crystal; method; remark; unrelaxed work of separation [J/m²]
MgRu on a HfO2 substrate, with 2 O/nm² at the interface; ML-DFT-r2SCAN; a learned potential made the glass; 3.13
BiTi on a ZrO2 substrate; ML-DFT-r2SCAN; a learned potential made the glass; 1.41
HfTi on an Al2O3 substrate, with 4.5 O/nm² at the interface; ML-DFT-r2SCAN; a learned potential made the glass; 2.98
CuHf on a ZrO2 substrate; ML-DFT-r2SCAN; a learned potential made the glass; 3.78
largely disordered Tl3Ta on a ZrO2 substrate, with 2 O/nm² at the interface; ML-DFT-r2SCAN; a learned potential made the glass; 1.92
Ni3Cu on a HfO2 substrate; ML-DFT-r2SCAN; a learned potential made the glass; 1.83
crystalline Zr3NbTi4 on amorphous Al2O3; ML-DFT-r2SCAN; a learned potential made the glass; 4.09
CuPt on a HfSiO4 substrate; ML-DFT-r2SCAN; a learned potential made the glass; 0.89